Estimates, from a fitted model

# ML-estimated Debye temperature [K]; ML-estimated average atomic volume [Å³ per atom]
Al2Y3C = 390, 21.8
Al4Re2Te8 = 175, 29.2
VAl2Cu5 = 384, 12.84
AuRu2 = 345, 14.78
PdGe4 = 306, 17.88
CoAg2O2 = 239, 12.34
AsN2 = 406, 13.12
Sm0.3Y0.7 = 198, 33.0
CoP2.15As0.85 = 550, 14.85
Zn1.62Pt0.38 = 297, 15.13
Ir0.873Sb0.84Rh0.027Se = 306, 19.63
CeSi2Os2 = 300, 17.24
SrCuGe3 = 307, 20.0
YMn0.94Ni0.06S3 = 316, 20.2
Cd2H6Ru = 305, 9.41
HfNbPr = 176, 24.6